Neural-network predictions

With ML-r2SCAN+rVV10, we obtain for a monoclinic Ta₂O₅(111)/hexagonal ZnO(101̄0) junction a potential step due to the interface dipole of 0.4 eV.

Calculations on a hexagonal K₃Bi(101̄0)/tetragonal HfO₂(001) junction with ML-r2SCAN+rVV10 yield a potential step due to the interface dipole of -1.5 eV.

With ML-r2SCAN+rVV10, we obtain for Pnma SrCaSi(001) on Pnma SrCaGe(100) a potential step due to the interface dipole of 0.5 eV.

Calculations on a cubic TiW(100) [bcc (100)]/cubic AlAs(110) junction with ML-r2SCAN+rVV10 yield a potential step due to the interface dipole of -0.7 eV.

With ML-r2SCAN+rVV10, we obtain for an orthorhombic ZrSi(010)/cubic Dy₂O₃(110) junction a potential step due to the interface dipole of 2.3 eV.

Calculations on a hexagonal InN(101̄0)/trigonal Hf₂N₂S(0001) junction with ML-r2SCAN+rVV10 yield a potential step due to the interface dipole of -0.6 eV.

Calculations on a tetragonal AgLaOS(001)/cubic Si(100) junction with ML-r2SCAN+rVV10 yield a potential step due to the interface dipole of -0.9 eV.

Calculations on a cubic Ag(111)/orthorhombic LaBO₃(011) junction with ML-r2SCAN+rVV10 yield a potential step due to the interface dipole of 1.4 eV.